| Crystal | Space group | Functional | Reflectance (550 nm) [%] |
|---|---|---|---|
| Ni12Mg3Al | P4/mmm | ML-DFT (r2SCAN) | 65.5 |
| Co1 Ru2 Sc1 | Fm-3m, no. 225 | ML-DFT (r2SCAN) | 62.0 |
| Au5 Ca2 Si2 Zr1 | P4/mbm, no. 127 | ML-DFT (r2SCAN) | 49.7 |
| CaCo3ZnSi | Pmn21 | ML-DFT (r2SCAN) | 55.1 |
| Ge2 Pd7 Ti1 | I4/mmm, no. 139 | ML-DFT (r2SCAN) | 63.3 |
| Ge1 In4 Mg6 Pt2 | P4/mmm, no. 123 | ML-DFT (r2SCAN) | 76.7 |
| C1 Mg2 Sc6 Se1 | Fm-3m, no. 225 | ML-DFT (r2SCAN) | 47.1 |
| Bi6 Ir2 Ni9 Pb1 S10 | Cmmm, no. 65 | ML-DFT (r2SCAN) | 48.3 |
| Y6As5Si | Cmmm | ML-DFT (r2SCAN) | 31.9 |
| Ba1 Cu2 P1 Si1 | I4mm, no. 107 | ML-DFT (r2SCAN) | 39.8 |
| Hf2 S1 Sc2 Sn2 | I4/mmm, no. 139 | ML-r2SCAN+rVV10 | 47.4 |
| Ag1 In1 Sm1 | P-62m, no. 189 | ML-DFT (r2SCAN) | 51.6 |
| Ca1 Ge1 Mg2 | P4/nmm, no. 129 | ML-DFT (r2SCAN) | 55.7 |
| C1 Ga1 Re1 V1 | P-3m1, no. 164 | ML-DFT (r2SCAN) | 48.1 |
| Al1 Nd1 Sn1 | Pnma, no. 62 | ML-DFT (r2SCAN) | 51.9 |
| Au2 Ge1 Sb1 Te2 | P4mm, no. 99 | ML-r2SCAN+rVV10 | 60.0 |
| Au5 Cr4 Hf1 | P4/mmm, no. 123 | ML-DFT (r2SCAN) | 50.3 |
| Ba2Al2Si3 | C2/m | ML-DFT (r2SCAN) | 41.6 |
| Cu1 Ge1 Ir1 Zn1 | F-43m, no. 216 | ML-DFT (r2SCAN) | 42.1 |
| Ba2Pd6SnAs | R-3m | ML-DFT (r2SCAN) | 49.5 |
| Ba2 Ca1 O6 Re1 | I4/m, no. 87 | ML-DFT (r2SCAN) | 13.8 |
| Pd2 Rh1 Y2 | Amm2, no. 38 | ML-DFT (r2SCAN) | 51.1 |
| Hf5 Sb2 Ta1 | I4/mcm, no. 140 | ML-DFT (r2SCAN) | 50.3 |
| Ag2 Ca1 Mg3 | I4/mmm, no. 139 | ML-DFT (r2SCAN) | 81.5 |
| Co5Cu5Pd12Rh2 | I-4 | ML-DFT (r2SCAN) | 65.8 |
| V2Mn3Cr | Cmmm | ML-DFT (r2SCAN) | 45.6 |
| Ag1 As2 Y1 | P4/nmm, no. 129 | ML-DFT (r2SCAN) | 42.8 |
| Al5 Cr1 La1 | P4/mmm, no. 123 | ML-DFT (r2SCAN) | 57.8 |
| Ca4 P1 Sn1 | P4/mmm, no. 123 | ML-DFT (r2SCAN) | 31.0 |
| Co1 Si3 Y1 | Cmmm, no. 65 | ML-DFT (r2SCAN) | 43.3 |
| Ag1 Au7 B16 Cu16 | C2/m, no. 12 | ML-DFT (r2SCAN) | 52.8 |
| NiAuIn3 | P3m1 | ML-DFT (r2SCAN) | 63.2 |